- copper tantalum oxide Cu₃Ta₇O₁₉ [P6₃/m]: ML-r²SCAN (remark: without LO-TO splitting) maximum zone-center phonon frequency (no LO-TO splitting) 950 cm⁻¹
- Cs₂SnBr₄Cl₂ [P1]: ML-r2SCAN+rVV10 formation energy from the elements -1.56 eV per atom
- junction between β-Al₀.₇₅In₀.₅Ga₀.₇₅O₃ and β-(InₓGa₁₋ₓ)₂O₃ (x = 0.125), pseudomorphic on β-AlIn₀.₅Ga₀.₅O₃(010): an ML model of a dielectric-dependent hybrid + SOC (remark: this method failed a lab check) CBO (second layer − the first layer) -0.22 eV
- sodium lanthanum tantalum oxide NaLa₂TaO₆ [R3̄]: ML-r²SCAN electron effective mass 3.7 m₀
- Nb₃Ir deposited on Si (111): ML-r²SCAN interfacial energy 0.20 J/m2
- titanium tantalum silicide TiTaSi₄ [Amm2], Si and Ta on each other's sites, charge: 0: ML-r²SCAN formation energy of a pair of neighbouring anti-site defects 3.41 eV
- CaSc₂Rh₃ intermetallic [P4/mmm]: ML-r²SCAN ħω_p 5.17 eV
- V8Zn8CrFe7O40 [P1]: ML-r2SCAN+U electron effective mass 18.7 m₀
- Nb (110)/orthorhombic perovskite-type LaInO₃ (001) interface: ML-r2SCAN+rVV10 with HSE06 band edges n-type Schottky barrier 0.71 eV
- amorphous Ge30Se68Ta2: ML-r2SCAN with HSE06's shift (remark: a learned potential made the glass; this method failed a lab check) estimated band gap energy by the Tauc method 1.65 eV
- AuGeP [R3m]: ML-r²SCAN ε(0) 13.3
- K₂MgZnGa₂GeTe₈ [Pc], substitutional N on the Te site (N_Te): ML-r2SCAN+rVV10 with HSE06 band edges (remark: further charges may be stable) (0/−1) CTL above the VBM 0.23 eV
- nickel platinum oxide NiPtO₃ [R3c]: ML-HSE high-frequency relative permittivity 7.72
- GdLi6O8Cl [P-3m1]: ML-r2SCAN+U shear modulus 36.6 GPa
- KC₃O₄N₅ [P2₁/c]: ML-r²SCAN hole effective mass 12.0 m₀
- Mn₃Zn₂Pt₂₄Rh₄ intermetallic [Pm]: ML-HSE estimated Eg 0.00 eV
- hafnium aluminum gallium arsenide HfAlGaAs [C2/m]: ML-r²SCAN formation energy from the elements -0.49 eV per atom
- Pd(C) alloy at 650 K: ML-r²SCAN intergranular segregation free energy -0.24 eV
- CdTeS₃(312̄) surface [P2₁/c]: ML-r2SCAN+rVV10 E_surf 0.36 J/m2
- TiSi₂N₄ [P2₁/m], Ti vacancy (V_Ti) diffusion, ion charge: 2, path: the easiest: ML-r2SCAN on a learned potential's paths E_mig 2.21 eV
- amorphous Ge32Sn10Se33Te25: ML-r2SCAN+rVV10 (remark: a learned potential made the glass) material density 5.16 g/cc
- Zr3Se4 [P63/m], (10-10) surface: ML-r2SCAN+rVV10 E_surf 0.86 J/m2
- 1L WSi₂N₄ on a PtTe electrode: ML-r2SCAN+rVV10 with HSE06 band edges (remark: this method failed a lab check) n-type Schottky barrier 1.73 eV
- magnesium aluminum gallium silicide Mg₄₂AlGa₂Si₃ [Amm2]: ML-r²SCAN shear modulus 23.6 GPa
- a-Te-S-Si-Se (26 at.% S, 24 at.% Si and 7 at.% Se, balance Te): ML-r²SCAN (remark: a learned potential made the glass) DC dielectric constant 9.6
- YSe₃ in bilayer form: ML-r2SCAN+rVV10 (remark: this method failed a lab check) W_sep 0.372 J/m2
- FeNi9Pt2 [P4/mmm], (001) surface: ML-r²SCAN E_surf 2.35 J/m2
- gadolinium yttrium nitride Gd₄Y₄N [R3]: ML-r²SCAN shear modulus 25.6 GPa
- TiN (001)/matlockite-type LaOCl (001) interface: ML-r2SCAN+rVV10 with HSE06 band edges n-type Schottky barrier 0.58 eV
- P-6m2 InSe(0001) on P63mc BeO(10-10): ML-r2SCAN+rVV10 (remark: this method failed a lab check) ideal work of separation 0.31 J/m2
- SrMnAl3 [Pm-3m]: ML-r²SCAN shear modulus 49.0 GPa
- K2PbSc2O6 [P-1]: ML-r²SCAN hole effective mass 4.1 m₀